{"compound": "Mg8ZrSc3Ni2", "space_group": "Fm-3m", "method": "ML-r²SCAN", "rms Fermi velocity [×10⁵ m/s]": 2.74}
{"compound": "Ba2Pd6SiB", "space_group": "R-3m, no. 166", "method": "ML-r²SCAN", "rms Fermi velocity [×10⁵ m/s]": 3.49}